Surrogate-model predictions

[estimated HSE06] CuAu-I ordered InGaAs2 (space group P-4m2), Ge substituting for Ga next to Ag occupying one In site, an ordered alloy (remark: shallow levels aren't counted): 0/-1 charge-state transition energy above the VBM = 0.18 eV
[ML-estimated HSE06] wurtzite GaN (space group P63mc), first-neighbour pair formed by a single Be interstitial and substitutional Hf on the Ga site: defect-pair binding energy for Hf_Ga(+1) + Be_i(+2) → Hf_Ga–Be_i(+3) = -0.89 eV
[ML-estimated HSE06] ZrSiO4 (space group I41/amd), +3 state of Lu atom at an interstitial site, zircon-type: hopping barrier for long-range diffusion = 0.94 eV
[ML-estimated HSE06] ferroelectric orthorhombic HfO2, interstitial N beside a S atom occupying an O site (remark: shallow levels aren't counted): thermodynamic charge transition level (+7/+5) from the valence band = 0.68 eV
[ML-HSE06] β-Si3N4, nearest-neighbor pair of a vacancy on the nitrogen site and a nitrogen vacancy: binding energy (positive if they attract) (Fermi level at the conduction band's bottom) = -0.78 eV
[ML-estimated r2SCAN] wurtzite BeO, interstitial S atoms in the -2 charge state: migration barrier = 2.42 eV
[estimated HSE06] 4H-SiC, complex of aluminum replacing a silicon atom and an iron atom at an interstitial site (remark: shallow levels aren't counted): transition level above valence band (0/-1) = 2.72 eV
[ML-HSE06] corundum (Al2O3), one Ti atom in place of a host Al atom and Mn occupying one Al site side by side: binding energy in the neutral charge state = 1.45 eV
[ML-estimated r2SCAN] BAs (space group F-43m), Ge migration by the interstitial mechanism, zinc-blende, charge +2: rate-limiting migration barrier = 1.94 eV
[estimated r2SCAN] ZnSe (space group F-43m), Hf atom at an interstitial site, q = +2, zinc-blende: rate-limiting migration barrier = 1.28 eV
[ML-r2SCAN] Y2O3 (space group Ia-3), Se on interstitial sites [0], bixbyite: migration enthalpy = 1.1 eV
[ML-estimated HSE06] zinc-blende GaAs (space group F-43m), 1NN complex of a single Cl atom replacing As with one N atom in place of a host As atom (remark: shallow levels aren't counted): +1/0 thermodynamic level (from VBM) = 0.91 eV
[ML-estimated HSE06] beta-Ga2O3 (space group C2/m), vacancy of Ga next to interstitial Na (remark: shallow levels aren't counted): position of the 0/-1 level above the VBM = 1.38 eV
[ML-estimated HSE06] sinoite (Si2N2O), F_O-O_N complex: binding energy (positive if they attract) (F_O(+1) + O_N(+1) → F_O–O_N(+2)) = -0.67 eV
[estimated HSE06] α-quartz SiO2, Ag-on-Si substitution directly beside substitutional Ca on the Si site (remark: shallow levels aren't counted): -2/-3 ionization level above the VBM = 4.33 eV
[ML-predicted HSE06] wurtzite AlN, Cl on N's site next to Li on Al's site (remark: shallow levels aren't counted): energy of the +1/0 transition above the valence band top = 0.84 eV
[ML-HSE06] diamond cubic Si (space group Fd-3m), nearest-neighbour configuration of an empty Si lattice site and interstitial N (remark: shallow levels aren't counted): 0/-1 level below the conduction band minimum = 0.36 eV
[ML-estimated HSE06] HfZrO4 (space group Pc), Cu on Zr's site next to a vacancy of Zr, an ordered alloy (remark: shallow levels aren't counted): 0/-1 level below the conduction band minimum = 4.64 eV
[surrogate HSE06] orthorhombic YF3, N_F + V_F complex [-1]: migration barrier = 0.87 eV
[estimated HSE06] Ge-I, nearest-neighbor pair of potassium in place of one germanium atom and carbon at a germanium site (remark: shallow levels aren't counted): (0/-1) level measured from the valence band maximum = 0.27 eV
[estimated HSE06] rhombohedral LaAlO3 (space group R-3c), nearest-neighbor pair of a Mn_i interstitial and a H interstitial: binding energy (positive if they attract) (H_i(-1) + Mn_i(-1) → H_i–Mn_i(-2)) = 0.26 eV
[estimated HSE06] h-BN (space group P63/mmc), substitutional Ta on the B site with O at a site normally held by N as its nearest neighbour (remark: shallow levels aren't counted): transition level for -1/-2 relative to the VBM = 5.55 eV
[ML-predicted r2SCAN] Cu2O, Pt_i, q = 0, cuprite: activation energy for migration = 0.83 eV
[ML-predicted r2SCAN] rock-salt TiC, Re_Ti + V_Ti complex: rate-limiting migration barrier = 5.19 eV
[ML-HSE06] wurtzite ZnO (space group P63mc), Ni on Zn's site next to a vacancy of O (remark: shallow levels aren't counted): +2/0 thermodynamic level (from VBM) = 1.73 eV
[ML-HSE06] monoclinic ZrO2, Li-on-Zr substitution as a nearest neighbour of the Hf_Zr substitutional defect: charge-neutral pair binding energy = 0.03 eV
[ML-HSE06] zinc-blende CdTe (space group F-43m), arsenic on the tellurium site paired with oxygen on the tellurium site: binding energy (positive if they attract) (Fermi level at mid-gap) = 0.1 eV
[ML-HSE06] rutile SnO2 (space group P42/mnm), substitutional Nb on the Sn sublattice next to Te in place of one O atom (remark: shallow levels aren't counted): +5/+3 thermodynamic level (from VBM) = 0.45 eV
[estimated HSE06] bulk 2H-MoS2, Na interstitial beside Al in place of one Mo atom (remark: shallow levels aren't counted): transition level for -1/-2 relative to the VBM = 0.59 eV
[ML-HSE06] diamond, Mg-on-C substitution next to one Sb atom in place of a host C atom: fixed-charge binding energy for Mg_C(-2) + Sb_C(+1) → Mg_C–Sb_C(-1) = 2.48 eV
[ML-predicted r2SCAN] NiSi (space group Pnma), vacancy-assisted Bi on Ni sites (with V_Ni), orthorhombic: kinetic barrier to long-range diffusion = 2.51 eV
[estimated HSE06] InGaZnO4 (space group P2/m), Mg substituting for Ga in the first coordination shell of substitutional Ba on the Zn site, an ordered alloy: defect-pair binding energy for Ba_Zn(+1) + Mg_Ga(0) → Ba_Zn–Mg_Ga(+1) = 0.54 eV